{"compound": "SmCu(CN2)2", "space_group": "R-3m, no. 166", "system": "for T = 300 K", "method": "ML-r²SCAN", "lattice thermal conductivity κ_pure of isotopically pure material [W/(m·K)]": 2.78}
{"compound": "BaCa2Ti3O9", "space_group": "P-1", "system": "at 300 K", "method": "ML-r²SCAN", "lattice thermal conductivity κ_pure of isotopically pure material [W/(m·K)]": 2.32}